Q: What does ML-r²SCAN+U+rVV10 give for the (02-3) surface of NaCoF6 [P-1] (from the bulk band edges)?
A: The E_vac − E_CBM is 8.07 eV.